## RbDyO₂(0001) covered by LaMg₃(110)
ML-r²SCAN+rVV10 with HSE06 band edges results
remark: this method failed a lab check; 4f levels left out
electron injection barrier: 4.4 eV

## NaI(110) covered by RhSi(110), fit 3
ML-r²SCAN+rVV10 with HSE06 band edges results
remark: this method failed a lab check
electron injection barrier: 2.2 eV

## AlN(0001)A covered by WN(10-10), fit 2
ML-r²SCAN+rVV10 with HSE06 band edges results
remark: this method failed a lab check
electron injection barrier: 2.6 eV

## La₂SiO₅(010) covered by Co₂Si(001)
ML-r²SCAN+rVV10 with HSE06 band edges results
remark: this method failed a lab check
electron injection barrier: 2.6 eV